crystal	symmetry	method	estimated VBM–CBM gap [eV]
LuO4W	P-1	ML-DFT-HSE06	1.89
Mg2AlSbTe2	P3m1	ML-G0W0 with spin-orbit coupling	2.33